Properties predicted by machine learning for materials that may not exist (not calculations).

Calculations on V4Cu12Pd8Pt9 (P42/mmc) with ML-r²SCAN yield a second-order elastic constant C11 of 267 GPa.
With ML-r²SCAN+rVV10 shifted to the HSE06 gap, we obtain for Cs2LiBi (P63/mmc) an α at 589 nm (direct transitions only) of 22.7 per μm.
Calculations on monoclinic H4N2SO2 (C2/m) with ML-r²SCAN+rVV10 yield a minimum lattice contribution to the thermal conductivity of 1.21 W/(m·K).
With ML-r²SCAN, we obtain for monoclinic Sr2ZnMgO6 (P21/c) a phonon contribution to the Helmholtz free energy (T = 50 K) of 55.3 meV/atom.